A fitted model's guesses for real and hypothetical materials.

Compound	Symmetry	Theory	Remark	top zone-centre optical mode [cm-1]
LaZn3	Pm-3m, No. 221	ML-DFT-r2SCAN	without LO-TO splitting	157
Li2HgO2	I4/mmm, No. 139	ML-DFT-r2SCAN	without LO-TO splitting	701